{"compound": "In2NiY6", "space_group": "No. 71", "method": "ML-r²SCAN", "cohesive energy [eV/atom]": 4.16}